Properties predicted by machine learning for known or invented materials (not first-principles results).

ML-r2SCAN gives orthorhombic AlZn2AgTeS3 (Pmn2_1) a hole mass of 0.95 m_e.

ML-r²SCAN+rVV10 predicts that rhombohedral CsAcTe2 (cesium actinium telluride) (R-3m) has a hole mass of 0.92 m_e.

ML-r2SCAN gives triclinic NaAl2O6P (P1) a hole mass of 10.7 m_e.

ML-r²SCAN+rVV10 predicts that TlGeIF2 (P21/m) has a hole mass of 0.76 m_e.

ML-r2SCAN predicts that Tm3ScSn2O8 (Pbcn) has a hole mass of 1.48 m_e.

ML-r²SCAN+U gives monoclinic Rb2Sr3V2O10H2 (C2/m) a hole mass of 9.1 m_e.

ML-r²SCAN+U gives Fe2GaCrO6 (R3) a hole mass of 4.2 m_e.

ML-r2SCAN predicts that triclinic Ba3Sb2O18S4 (P-1) has a hole mass of 8.9 m_e.

ML-r²SCAN+U gives monoclinic Mn2ScSr3Te2O12 (C2) a hole mass of 6.1 m_e.

ML-r²SCAN+U gives SnSi3(PO4)6 (P1) a hole mass of 12.2 m_e.

ML-r²SCAN+rVV10 gives InScP2S8 (P222) a hole mass of 2.18 m_e.

ML-r²SCAN+U+rVV10 predicts that monoclinic NiPdCl4 (nickel palladium chloride) (P2/m) has a hole mass of 2.00 m_e.